ML estimates for possibly hypothetical materials (not simulated directly).

With ML-r2SCAN meta-GGA, we obtain for Cs5K3Rb2Np3Ir2O20 [P-1, #2] an effective mass (holes) of 13.5 mₑ.

Calculations on K2NaNpBr6 [P2_1/c, #14] with ML-r2SCAN+U+rVV10 yield an effective mass (holes) of 25.0 mₑ.

With ML-r2SCAN+U, we obtain for Ba2Fe(PO4)3 [P-31m, #162] an effective mass (holes) of 4.6 mₑ.

Calculations on ordered K0.5Na0.5AcTe2 [I-4m2, #119] with ML-r2SCAN+rVV10 yield an effective mass (holes) of 0.96 mₑ.

With ML-r2SCAN meta-GGA, we obtain for KNa2MgH5 [Immm, #71] an effective mass (holes) of 1.21 mₑ.

With ML-r2SCAN+rVV10, we obtain for C12H17N3O7 [P-1] an effective mass (holes) of 12.2 mₑ.

Calculations on CsNa2TeCl [Cmcm] with ML-r2SCAN+rVV10 yield an effective mass (holes) of 1.33 mₑ.

Calculations on KNaTe5 [Cm, #8] with ML-r2SCAN+rVV10 yield an effective mass (holes) of 0.302 mₑ.

With ML-r2SCAN+rVV10, we obtain for C5Cs7N2O3PMg [P21/c] an effective mass (holes) of 5.1 mₑ.

Calculations on CaGeO2N [Cc] with ML-r2SCAN meta-GGA yield an effective mass (holes) of 4.1 mₑ.

With ML-r2SCAN meta-GGA, we obtain for lutetium pyrogermanate (Lu2Ge2O7) [Fd-3m, #227] an effective mass (holes) of 2.56 mₑ.

Calculations on CsNa2TlSiO4 [Ima2, #46] with ML-r2SCAN+rVV10 yield an effective mass (holes) of 2.97 mₑ.

Calculations on LiTlPdF6 [P42nm] with ML-r2SCAN meta-GGA yield an effective mass (holes) of 15.3 mₑ.

Calculations on beta-thulium disilicate with ML-r2SCAN meta-GGA yield an effective mass (holes) of 3.18 mₑ.

Calculations on Ag2MoO2Cl4 [C2/m, #12] with ML-r2SCAN+rVV10 yield an effective mass (holes) of 1.63 mₑ.

With ML-r2SCAN meta-GGA, we obtain for NaCa4F10 [C2/m, #12] an effective mass (holes) of 7.0 mₑ.